Estimates, from a fitted model

Columns: ML-estimated energy gap [electron volts]; ML-estimated Debye θ [K]; ML-estimated fusion temperature [K]; ML-estimated mean atomic volume [Å³]
La0.16Gd1.84S3 = 2.39 288 1908 23
MgRb2Se4 = 1.87 171 803 32
Dy4Zr0.9Hf0.1Se4O4 (C2/m) = 1.15 286 2043 19.1
Ba2Os2O7 (Fd-3m) = 0.10 333 1753 14.1
NaFe0.2B0.8W2O8 = 2.70 341 1198 12.5
monoclinic CeTl2P1.8Ge0.2S7 (P21/c) = 2.30 199 1070 25
Cd0.02Pb0.98O2 = 1.65 302 1345 13.8
Ba0.92Sr0.08Mn2Sb2 = 0.38 204 1497 28
CsCuFS = 1.93 180 824 24
Cu3Ge6N2O12 = 2.78 364 1222 13.3
YHSe3O8 = 4.59 286 835 13.9
Sr6Y0.98Nd0.02ScB6O18 = 5.79 467 1732 12.6
Cs2NaBiCl5.82Br0.18 = 3.24 169 874 32
CsMnSmTe3 = 1.49 142 1354 37
GeH6C2Se = 4.04 206 336 12.9
IrMgO6Y2 = 0.93 452 1942 11.5
Sr3In0.8Ga0.2As3 = 1.02 242 1566 29
I6Li2Pt = 1.20 131 673 32
Ge2O5Rb2 = 4.99 282 1174 17.8
RbScV2O7 = 2.89 362 1457 16.1
Y2.99Pr0.01InO6 = 4.65 452 2476 14.3
Fe1.92Ti0.08O3 = 2.16 573 1730 10.2
Zn0.75Cd0.25Sb6Pb4S14 = 1.56 186 885 25
rubidium copper trifluoride (RbCuF3) = 3.24 303 1055 14.4
As1.6PtSb0.4 = 0.36 343 1542 18.6
PrS3Yb = 1.74 273 1829 23
ZnSi0.1Ge0.9P2 = 1.98 431 1331 19.9
CdAs1.95Sb0.05 = 1.00 211 882 25
K2PdI6 = 1.11 110 625 38
Er(InSe2)3 = 1.18 199 1279 26
Ag3NbSe2Te2 = 1.57 157 1041 29
LiOScSe4 = 1.39 219 922 21